Surrogate-model predictions

{"compound": "K2Pt (110) [Fm-3m]/ZnS (110) [F-43m]", "method": "surrogate r²SCAN+rVV10", "work of separation per unit area [J m⁻²]": 0.82}
{"compound": "Ta5Si3 (101) [I4/mcm]/Fe3Al2Si4 (010) [Cmcm]", "method": "surrogate r²SCAN+rVV10", "work of separation per unit area [J m⁻²]": 4.11}
{"compound": "Pnnm In4Se3(100) on I4/mmm Rb2HgO2(101)", "method": "surrogate r²SCAN+rVV10", "work of separation per unit area [J m⁻²]": 0.74}
{"compound": "K2HgO2 (001) [I4/mmm]/Sc2S3 (001) [Fddd]", "method": "surrogate r²SCAN+rVV10", "work of separation per unit area [J m⁻²]": 0.52}
{"compound": "Rh (110) [Fm-3m]/ZrTe (11-20) [P-6m2]", "method": "surrogate r²SCAN+rVV10", "work of separation per unit area [J m⁻²]": 3.54}
{"compound": "ErNiSb (110) [F-43m]/GaSb (100) [F-43m]", "method": "surrogate r²SCAN+rVV10", "work of separation per unit area [J m⁻²]": 1.49}
{"compound": "HfTe3 (001) [P21/m]/MgB7 (010) [Imma]", "method": "surrogate r²SCAN+rVV10", "remark": "this method failed a lab check: work of separation", "work of separation per unit area [J m⁻²]": 1.83}
{"compound": "IrO2 (101) [P42/mnm]/PrBr3 (10-10) [P63/m]", "method": "surrogate r²SCAN+rVV10", "remark": "this method failed a lab check: work of separation", "work of separation per unit area [J m⁻²]": 0.84}
{"compound": "Au (110) [Fm-3m]/Li2S (110) [Fm-3m]", "method": "surrogate r²SCAN+rVV10", "remark": "this method failed a lab check: work of separation", "work of separation per unit area [J m⁻²]": 1.06}
{"compound": "Pm-3m TbZn(100) on Cmcm MgTi2O5(110)", "method": "surrogate r²SCAN+rVV10", "remark": "this method failed a lab check: work of separation", "work of separation per unit area [J m⁻²]": 2.58}
{"compound": "P63/mmc Mg(0001) on Immm Sr2PdO3(001)", "method": "surrogate r²SCAN+rVV10", "remark": "this method failed a lab check: work of separation", "work of separation per unit area [J m⁻²]": 0.97}
{"compound": "P63/mmc InSe(0001) on Fm-3m Be2C(111)", "method": "surrogate r²SCAN+rVV10", "work of separation per unit area [J m⁻²]": 0.31}